BiIn3O6 (C2) by ML-HSE06+D3 → heat of formation -1.51 eV/atom